Learned estimates of DFT results for possibly hypothetical materials

Crystal; Functional; Remark; Effective work function [eV]
Lu3Ta–amorphous ZrO2 interface, interfacial oxygen 2 nm⁻²; ML-r2SCAN meta-GGA; "a learned potential made the glass; this method failed a lab check"; 3.52
Y3Co on amorphous HfO2 with 4.5 O/nm² between them; ML-r2SCAN meta-GGA; "a learned potential made the glass; this method failed a lab check"; 3.32
Hf3Mo on amorphous ZrO2; ML-r2SCAN meta-GGA; "a learned potential made the glass; this method failed a lab check"; 3.70
La3Al–amorphous ZrO2 interface; ML-r2SCAN meta-GGA; "a learned potential made the glass; this method failed a lab check"; 3.57
crystalline HfNbN2–amorphous Al2O3 interface, interfacial oxygen 2 nm⁻²; ML-r2SCAN meta-GGA; "a learned potential made the glass; this method failed a lab check"; 4.12
largely disordered IrTi–amorphous Al2O3 interface; ML-r2SCAN meta-GGA; "a learned potential made the glass; this method failed a lab check"; 4.13
Mo3Si on amorphous SiO2; ML-r2SCAN meta-GGA; "a learned potential made the glass; this method failed a lab check"; 4.12
crystalline NiRu on amorphous ZrO2; ML-r2SCAN meta-GGA; "a learned potential made the glass; this method failed a lab check"; 4.53